crystal	symmetry	method	result
VAl2O5	No. 15	ML-r2SCAN+U shifted to the HSE06 gap	Abbe value 17.4
AlMgSbS	No. 160	ML-r2SCAN+rVV10 and r2SCAN	maximum IR mode intensity 753 km/mol
SnSiO3	No. 61	ML-r2SCAN+U and HSE06	ωLO,max 1116 cm⁻¹
Ag2Pd5Mg	No. 139	ML-r2SCAN	unscreened intraband plasma energy 4.98 eV